Surrogate-model predictions

## c-Si, F on Si's site next to interstitial Mn
estimated HSE06 results
remark: shallow levels aren't counted
location of ε(+1/0) above the valence band edge: 0.55 eV

## bulk 2H-WS2, mobile interstitial Zr carrying total charge +2
surrogate r2SCAN results
migration barrier: 1.56 eV

## α-Al2O3, Ga_Al-Cl_i pair
ML-HSE06 results
remark: shallow levels aren't counted
transition level above valence band (+1/0): 3.22 eV

## cuprite Cu2O, interstitial Ti atoms [+2]
surrogate r2SCAN results
migration barrier: 0.44 eV

## 4H-SiC, Ga replacing a Si atom next to a Se atom occupying a C site
surrogate HSE06 results
neutral binding energy: 3.27 eV

## zinc-blende GaP, Ge substituting for Ga next to substitutional I on the P sublattice
ML-HSE06 results
pair binding energy for a Fermi level at the valence band's top: -1 eV

## Y2O3 (Ia-3), Ti on Y moving with a neighbouring V_Y in charge state -3, bixbyite
surrogate r2SCAN results
diffusion barrier: 2.64 eV

## HfO2 (Pca21), nearest-neighbour pair of La on the Hf sublattice and the Te-on-O substitution
ML-HSE06 results
remark: shallow levels aren't counted
-1/-3 level, VBM-referenced: 5.68 eV

## crystalline InGaZnO4, with Ga and Zn ordered in rows, hafnium replacing a gallium atom paired with rhenium at a zinc site
surrogate HSE06 results
binding energy of the +2 complex: -0.14 eV

## monoclinic ZrO2 (P21/c), empty O lattice site as a nearest neighbour of an extra Na atom between lattice sites
surrogate HSE06 results
remark: shallow levels aren't counted
transition level above valence band (+3/+1): 3.49 eV

## zinc-blende CdTe, I substituting for Te next to an extra, interstitial Cr atom
ML-predicted HSE06 results
remark: shallow levels aren't counted
ε(+3/+2) referenced to the valence band edge: 0.01 eV

## hexagonal La2O3, interstitially diffusing Pd with charge +3
surrogate r2SCAN results
migration barrier: 1.62 eV

## hexagonal BN, complex of one Ga atom in place of a host B atom and one B atom in place of a host N atom at nearest-neighbour separation
ML-predicted HSE06 results
fixed-charge binding energy for B_N(+1) + Ga_B(0) + h⁺ → B_N–Ga_B(+2): 2.61 eV

## molybdenite (MoS2) (P63/mmc), interstitial K as a nearest neighbour of one Co atom in an interstitial position
surrogate HSE06 results
remark: shallow levels aren't counted
+1/0 charge-state transition energy above the VBM: 1.39 eV

## zinc-blende AlAs, Lu substituting for Al next to an extra H atom between lattice sites
ML-predicted HSE06 results
pair binding energy at total charge -1: 0.31 eV

## wurtzite GaN, complex of the Na interstitial and the O-on-N substitution at nearest-neighbour separation
ML-HSE06 results
binding energy (positive if they attract) (O_N(+1) + Na_i(+1) + 2 e⁻ → O_N–Na_i(0)): -0.22 eV

## GeO2 (P42/mnm), B migration by the interstitial mechanism, rutile, charge +1
ML-predicted r2SCAN results
hopping barrier for long-range diffusion: 1.32 eV

## cubic carbon (Fd-3m), complex of a substitutional boron atom and a substitutional vanadium atom
ML-predicted HSE06 results
binding energy (positive if they attract) (between neutral defects): 3.68 eV

## Hf0.5Zr0.5O2 in hafnia's polar orthorhombic form, with Hf and Zr in alternate (001) planes, Lu substituting for Hf adjacent to a vacancy left by a missing O atom
surrogate HSE06 results
remark: shallow levels aren't counted
transition level above valence band (+1/0): 3.93 eV

## GaSb (F-43m), 0 state of Ga-site Ni with an adjacent Ga vacancy, zinc-blende
surrogate HSE06 results
kinetic barrier to long-range diffusion: 1.47 eV

## zinc-blende GaAs (F-43m), W substituting for Ga adjacent to the Ba-on-Ga substitution
estimated HSE06 results
remark: shallow levels aren't counted
energy of the +1/0 transition above the valence band top: 0.65 eV

## SiGe (F-43m), migration of interstitial Ta, ordered zinc-blende, charge +3
ML-r2SCAN results
migration enthalpy: 1.88 eV

## HfSiO4 (I41/amd), interstitial manganese diffusion, zircon-type, charge +2
ML-estimated r2SCAN results
long-range migration barrier: 0.41 eV

## wurtzite ZnO, Cu replacing a Zn atom beside As replacing an O atom
ML-estimated HSE06 results
binding energy associated with As_O(+3) + Cu_Zn(+1) → As_O–Cu_Zn(+4): 1.14 eV